Machine-learning estimates, not calculations

V(100)/SnTe(110) by estimated r2SCAN+rVV10 (remark: this method failed a lab check: work of separation) → W_sep 2.33 J/m2
Nb₃B₂(100)/PtAl(111) by estimated r2SCAN+rVV10 → W_sep 4.55 J/m2